Rough figures, taken from calculations and perturbed at random.

Approximate r2SCAN | B_Al or B_Ga at the Al₀.₅Ga₀.₅As/GaAs(001) interface (0.78×10¹⁴ per cm²) | interfacial segregation energy relative to bulk Al₀.₅Ga₀.₅As | about 0.0 eV
The approximate r2SCAN number for the upper-bound migration barrier for 3D percolation of Geᵢ diffusion in zircon-type HfSiO₄ (neutral) (remark: The lowest form's or the saddle's largest moves, in the smaller cell and then in HSE06, add up to over 0.8 Å, so HSE06's value is less sure) is 1.3 eV.
For the Y–Y complex (Y_Ti–Y_Ti) in anatase TiO₂, approximate HSE06 gives the binding energy E_b for (Y_Ti–Y_Ti)× formed from Y_Ti× + Y_Ti× (positive = bound) as 0.22 eV.
The approximate r²SCAN+rVV10 with HSE06 band edges prediction for the valence-band edge of TiO₂ above that of PtP₂ of the TiO₂ (112) [I4₁/amd]/cubic PtP₂ (110) heterojunction is about -2.6 eV.
For P_As at the In₀.₂₅Ga₀.₇₅As/GaAs(001) interface (1.56×10¹⁴ per cm²), the interfacial segregation energy relative to bulk GaAs at the approximate r2SCAN level of theory is about -0.04 eV.
Method: approximate HSE06; property: binding energy E_b for neutral pair from neutral constituents (positive = bound); structure: the S–F complex (S_N–F_N) in α-GaN; value: about 0.74 eV.
If approximate r²SCAN (Ansatz, unrelaxed) is used for a-Ti₀.₅₀Si₀.₅₀/Si (contact sample 1, dopant: As_Si, plane 2, site 1, NN: 4 Si), the resulting electron barrier height shift is -0.3 eV.
In this work, the valence-band edge of HfSeS above that of MoTeS for a bilayer with MoTeS on top of HfSeS (remark: this method failed a lab check: barrier for holes) at the approximate r²SCAN+rVV10 with HSE06 band edges level is about 0.05 eV.
Within approximate r²SCAN (VASP, relaxed, k points: 4, spin orbit: False), the electron barrier height shift for the Sb dopant occupying Si site 1 in plane 1 of an amorphous Ni₀.₅₀Si₀.₅₀ contact to Si (1 Ni and 3 Si nearest neighbors, sample 4) comes to -0.26 eV.
The entry for vacancy-mediated Zr diffusion on the Ta sublattice in bcc Ta records the approximate r2SCAN solute-vacancy binding energy (positive = attractive) as 0.48 eV.
With exchange and correlation described by approximate HSE06, the binding energy E_b for p-type limit, E_F = E_v (positive = bound) for the H–P complex (Hᵢ–P_Si) in Si-I is -0.32 eV.
